Crystal & Functional & Remark & n-type barrier height [eV] \\
\hline
hexagonal Tm (0001)/orthorhombic Ca$_{2}$Ge (001), coincidence cell 2 & ML-r2SCAN+rVV10 with HSE06 band edges & this method failed a lab check; 4f levels left out & 0.41 \\
Cmcm ZrSi2(010) on I41/a AgTcO4(001) & ML-r2SCAN+rVV10 with HSE06 band edges & this method failed a lab check & 0.10 \\